# Approximate values from a learned model (not simulated directly)

We ran ML-hybrid DFT (HSE06) on Na2TeO4 (space group C2221) and found that its predicted E_g is 4.05 eV.
When monoclinic zirconium(IV) nitride (Zr₃N₄) (space group C2/m, monoclinic) is calculated with ML-hybrid DFT (HSE06), the predicted E_g is 1.75 eV.
When monoclinic GaCo₂FeTe₄ (space group Pc, monoclinic) is calculated with ML-HSE06+D3, the predicted E_g is 1.25 eV.
We ran ML-GW (G₀W₀@r2SCAN) on La2MgPdO6 (space group P21/c) and found that its predicted E_g is 3.58 eV.
When trigonal ZnSiTeO₆ (space group P3̄m1, trigonal) is calculated with ML-GW (G₀W₀@r2SCAN), the predicted E_g is 5.28 eV.
We ran ML-hybrid DFT (HSE06) on rhombohedral BiCo₄La₇As₁₀ (space group R3̄m, rhombohedral) and found that its predicted E_g is 0.00 eV.
We ran ML-hybrid DFT (HSE06) on LuAl(BO3)2 (space group Ibam) and found that its predicted E_g is 6.89 eV.
When Tl2TeO6 (space group P212121) is calculated with ML-GW (G₀W₀@r2SCAN), the predicted E_g is 1.26 eV.
When orthorhombic PbCsF₅ (space group Imma, orthorhombic) is calculated with ML-hybrid DFT (HSE06), the predicted E_g is 4.93 eV.
We ran ML-hybrid DFT (HSE06) on Hf2TiN2 (space group R3m) and found that its predicted E_g is 0.00 eV.
We ran ML-hybrid DFT (HSE06) on orthorhombic SrTi₇Ge₅Pd₇ (space group Cmcm, orthorhombic) and found that its predicted E_g is 0.00 eV.
When monoclinic Ag₅YbBa₂Se₆ (space group C2/m, monoclinic) is calculated with ML-hybrid DFT (HSE06), the predicted E_g is 0.80 eV.
When monoclinic zinc orthotellurate (Zn₃TeO₆) (space group P2₁/c, monoclinic) is calculated with ML-hybrid DFT (HSE06), the predicted E_g is 3.34 eV.
We ran ML-GW (G₀W₀@r2SCAN) on tetragonal PuZnK₂Se₄ (space group I4̄2m, tetragonal) and found that its predicted E_g is 1.47 eV.
When Rb2In6WMo23Se10S14 (space group Pm) is calculated with ML-GW (G₀W₀@HSE06), the predicted E_g is 0.34 eV.
We ran ML-hybrid DFT (HSE06) on CuNi4O5 (space group C2/m) and found that its predicted E_g is 3.06 eV.
We ran ML-hybrid DFT (HSE06) on monoclinic ScIrO₆H₆ (space group P2₁, monoclinic) and found that its predicted E_g is 4.14 eV.
We ran ML-hybrid DFT (HSE06) on Zn4H2SeCl4 (space group P3m1) and found that its predicted E_g is 4.34 eV.
When rhombohedral GdCsS₂ (space group R3̄m, rhombohedral) is calculated with ML-evGW0, the predicted E_g is 3.90 eV.
When hexagonal HgFrAs (space group P6₃/mmc, hexagonal) is calculated with ML-hybrid DFT (HSE06), the predicted E_g is 0.00 eV.
When Ca2YNbSi2O10 (space group P-1) is calculated with ML-hybrid DFT (HSE06), the predicted E_g is 5.18 eV.
We ran ML-hybrid DFT (HSE06) on hexagonal TiBaTe₃ (space group P6₃/mmc, hexagonal) and found that its predicted E_g is 0.00 eV.
When rhombohedral WMn₆F₁₂ (space group R3̄, rhombohedral) is calculated with ML-hybrid DFT (HSE06), the predicted E_g is 2.44 eV.
We ran ML-HSE06 with spin-orbit coupling on triclinic CaSrH₄O₄ (space group P1, triclinic) and found that its predicted E_g is 6.19 eV.
We ran ML-GW (G₀W₀@r2SCAN) on Ca2Al6Zn2SeO12 (space group I-43m) and found that its predicted E_g is 5.83 eV.
We ran ML-hybrid DFT (HSE06) on BaLa2Co3O9 (space group C2/c) and found that its predicted E_g is 0.04 eV.
We ran ML-hybrid DFT (HSE06) on orthorhombic CrCdZrO₅ (space group Pbam, orthorhombic) and found that its predicted E_g is 2.08 eV.
We ran ML-hybrid DFT (HSE06) on tetragonal lithium disilicate (Li₂Si₂O₅) (space group P4̄2m, tetragonal) and found that its predicted E_g is 6.80 eV.
When Ag2CrGaS4 (space group P1) is calculated with ML-hybrid DFT (HSE06), the predicted E_g is 1.68 eV.
We ran ML-hybrid DFT (HSE06) on tetragonal RuCu₂SrSi (space group P4/nmm, tetragonal) and found that its predicted E_g is 0.00 eV.
When monoclinic Ga₄MnZnSe₈ (space group C2, monoclinic) is calculated with ML-hybrid DFT (HSE06), the predicted E_g is 2.49 eV.
We ran ML-hybrid DFT (HSE06) on orthorhombic InAgLa₂Se₅ (space group Pnma, orthorhombic) and found that its predicted E_g is 1.49 eV.